These calculated values have been blurred a little, so none is exact

Within approximate r2SCAN meta-GGA, Cl hopping between interstitial positions in tetragonal ZrSiO4 (I4_1/amd) (zircon-type, +1 charge state) is found to have an E_mig along [0 0 1] of 0.33 eV.
Ti hopping between interstitial positions in orthorhombic YF3 (Pnma) (orthorhombic, +2 charge state, unpaired electrons: 2) was studied in approximate HSE06 hybrid DFT, where its E_mig along [0 1 0] equals 1.43 eV.
Ru hopping between interstitial positions in cubic AlAs (F-43m) (zinc-blende, neutral, unpaired electrons: 2) was studied in approximate HSE06 hybrid DFT, where its Em (3D) equals 1.55 eV.
Within approximate HSE06 hybrid DFT, Sn hopping between interstitial positions in hexagonal ZnO (P6_3mc) (wurtzite, +4 charge state) (remark: r2SCAN's barrier changed by +0.32 eV from the smaller supercell to the larger, so it may not be converged in the cell's size; In r2SCAN another form that isn't compact lies up to 0.3 eV below the one that the barrier counts from) is found to have a migration energy barrier Em parallel to the (0 0 1) plane of 1.95 eV.
Co hopping between interstitial positions in hexagonal WS2 (P6_3/mmc) (bulk 2H, neutral, unpaired electrons: 1) was studied in approximate r2SCAN meta-GGA, where its migration energy barrier Em parallel to the (0 0 1) plane equals 0.65 eV.
Zn-vacancy-assisted migration of Zn-site Ni in cubic ZnTe (F-43m) (zinc-blende, -2 charge state, unpaired electrons: 2) was studied in approximate r2SCAN meta-GGA, where its Em (3D) equals 1.65 eV.
Within approximate r2SCAN meta-GGA, Na migration by the interstitial mechanism in CdTe (F-43m) (zinc-blende, charge +1) is found to have an Em (3D) of 0.23 eV.
Within approximate r2SCAN meta-GGA, Si-vacancy-assisted migration of Si-site Bi in cubic SiC (F-43m) (3C, neutral, unpaired electrons: 1) (remark: The lowest form's or the saddle's largest moves, in the smaller cell and then in HSE06, add up to over 0.8 Å, so HSE06's value is less sure) is found to have an Em (3D) of 4.73 eV.
La migration by the interstitial mechanism in GeO2 (P3121) (α-quartz, charge +3) was studied in approximate r2SCAN meta-GGA, where its E_mig along [0 0 1] equals 0.13 eV.
Within approximate HSE06 hybrid DFT, Ti migration by the interstitial mechanism in HfO2 (Pca21) (polar orthorhombic, charge +4) is found to have an E_mig along [0 0 1] of 2.98 eV.
Vanadium hopping between interstitial positions in tetragonal HfSiO4 (I4_1/amd) (zircon-type, +2 charge state, unpaired electrons: 3) was studied in approximate r2SCAN meta-GGA, where its E_mig along [0 0 1] equals 1.41 eV.
Ca migration by the interstitial mechanism in TiO2 (I41/amd) (anatase, charge +2) was studied in approximate r2SCAN meta-GGA, where its Em (3D) equals 0.47 eV.